Estimates, from a fitted model

# ML-estimated volume per atom [Å³]; ML-estimated coefficient of thermal conductivity [W/mK]; ML-estimated point of fusion [kelvin]; ML-estimated energy of formation [eV/atom]
Sm<sub>2</sub>Si<sub>9</sub>NiGe<sub>2</sub> = 17.90 13.1 1238 -0.35
Rb8Lu3AlO4 = 36.9 0.88 939 -1.18
ZnPd10P3 = 14.31 18.3 1350 -0.52
Sr<sub>3</sub>Mg<sub>2</sub>Ag<sub>2</sub>P<sub>4</sub> = 23.1 2.12 1416 -0.93
TlV<sub>10</sub>S<sub>16</sub> = 17.17 2.13 1494 -1.07
Ce2Mn3Ge5 = 18.47 3.56 1466 -0.57
RbH5C6O6Br2 = 13.22 1.56 457 -0.70
Li4LuP3O11 [P-1] = 11.19 2.20 1328 -2.88
Hg<sub>2</sub>C<sub>2</sub>F<sub>2</sub>O = 16.56 0.99 524 -0.88
NbCrMg = 17.08 9.5 1437 0.05
CeC = 18.91 10.6 2133 -0.47
NbW<sub>2</sub>S<sub>8</sub> = 22.7 3.39 1051 -0.67
B<sub>2</sub>HOsC<sub>8</sub>O<sub>3</sub>F<sub>6</sub> = 13.97 2.33 566 -1.16
Ta10GaC2H2 = 14.07 19.5 2233 -0.38
Rb<sub>2</sub>TaPb<sub>6</sub> = 32.9 6.0 788 -0.11
Pt3Cu [P63/mmc] = 14.24 57 1634 -0.07
MnH8Se2I4Cl2F12 = 16.96 0.88 426 -1.30
Y2YbSiO6Cl = 13.82 3.20 2155 -3.61
HoC3O9 = 14.17 2.98 848 -1.88
Sr<sub>0.0968</sub>Ca<sub>0.2903</sub>Eu<sub>0.604</sub>SiO<sub>2.95</sub> = 13.54 2.81 1714 -3.36
H<sub>10</sub>PdAu<sub>3</sub>N<sub>2</sub>Cl<sub>2</sub> = 12.27 1.11 515 -0.27
TaBe3 = 10.43 47.4 2187 -0.23
Ag2O7P8I6 = 24.9 1.77 637 -0.82
Mn<sub>3</sub>H<sub>4</sub>C<sub>4</sub>P<sub>2</sub>S<sub>10</sub> = 18.31 2.22 774 -0.31
Cl<sub>3</sub>Si<sub>3</sub>S<sub>10</sub>F = 25.2 1.57 442 -0.74
K<sub>2</sub>Hg<sub>3</sub>Se<sub>4</sub> = 28.9 0.427 942 -0.67
Ge<sub>2</sub>WS<sub>6</sub> = 22.8 5.3 1083 -0.48
SnSb<sub>2</sub>O<sub>6</sub> = 13.03 6.3 1400 -1.64
LaMn2Al3O8 = 11.21 3.26 1878 -3.15
Cs<sub>3</sub>Na<sub>14</sub>PO<sub>11</sub> = 16.43 1.40 1069 -1.73
Ti<sub>0.85</sub>Te<sub>0.15</sub>O<sub>2</sub> = 11.67 2.36 1631 -2.93
CaGa2Au2 = 19.90 34.6 1032 -0.55